A fitted model's guesses for materials that may not exist (not first-principles results):

We ran ML-r2SCAN+rVV10 on Bi<sub>2</sub>Te<sub>2</sub>Se(0001) (R-3m)/TiAlN<sub>2</sub>(001) (P4/mmm) [rock salt (100)] (remark: this method failed a lab check) and found that its work of separation is 1.0 J/m².
When vacancy-mediated Ge self-diffusion in barium copper germanide (BaCuGe) in C2/m, #12 (path: the easiest) is calculated with ML-r2SCAN on a learned potential's paths, the migration barrier is 1.3 eV.
When the (001) facet of potassium tungsten oxide (K<sub>2</sub>WO<sub>3</sub>) in P2<sub>1</sub>/c, #14 is calculated with ML-r2SCAN+rVV10, the ionization potential is 2.0 eV.
We ran ML-r2SCAN+rVV10 on the Nb<sub>3</sub>SiTe<sub>6</sub> bilayer (remark: this method failed a lab check) and found that its work of separation is 0.36 J/m².
When rubidium thallium sulfide (Rb<sub>5</sub>TlS<sub>4</sub>) in Pmmn, #59 is calculated with ML-r2SCAN (remark: without LO-TO splitting), the highest zone-center phonon is 284 cm-1.
We ran ML-r2SCAN on intermetallic FeMo<sub>6</sub> in R-3m, #166 and found that its bulk modulus is 253 GPa.
We ran ML-HSE06 + SOC on the junction between In<sub>0.25</sub>Ga<sub>0.75</sub>As<sub>0.875</sub>Sb<sub>0.125</sub> and In<sub>0.5</sub>Al<sub>0.5</sub>As<sub>0.75</sub>Sb<sub>0.25</sub>, coherently strained to (001)-oriented GaAs (remark: this method failed a lab check) and found that its electron barrier from the first layer into the second is 0.3 eV.
We ran ML-r2SCAN on the a-HfO<sub>2</sub>–Fe<sub>3</sub>Mo interface (remark: a learned potential made the glass) and found that its unrelaxed work of separation is 2.5 J/m².
We ran ML-r2SCAN on 4H-SiC(0001) covered by YCu<sub>2</sub> and found that its interface energy is 1.2 J/m².
We ran ML-r2SCAN on Si<sub>3</sub>Ge<sub>3</sub>IrOsO<sub>16</sub> in I4mm, #107 (at 300 kelvin) and found that its isotopically pure lattice thermal conductivity is 24 W/(m K).
We ran ML-r2SCAN on a neutral O vacancy defect in potassium molybdenum oxide (KMo<sub>2</sub>O<sub>5</sub>) in Immm, #71 (oxygen chemical potential at its upper limit) and found that its formation energy is 4.4 eV.
We ran ML-r2SCAN on Na<sub>3</sub>Ge<sub>2</sub>N<sub>2</sub> in P2<sub>1</sub>/m, #11 and found that its plasma energy in r2SCAN is 2.5 eV.
We ran ML-r2SCAN+rVV10 on an Os(0001) contact to GeS monolayer and found that its unrelaxed work of separation is 2.4 J/m².
When amorphous Hf69Al20Mg11 oxide is calculated with ML-r2SCAN+rVV10 (remark: a learned potential made the glass), the density is 8.0 g/cm³.
We ran ML-r2SCAN+rVV10 on SiC<sub>2</sub>N<sub>4</sub>(100) (Pn-3m)/BeSiN<sub>2</sub>(010) (Pna2<sub>1</sub>) (remark: this method failed a lab check) and found that its work of separation is 1.6 J/m².
We ran ML-r2SCAN+rVV10 on Ru(0001) on a berlinite-type GaPO<sub>4</sub>(01−12) substrate (remark: this method failed a lab check) and found that its work of separation is 1.4 J/m².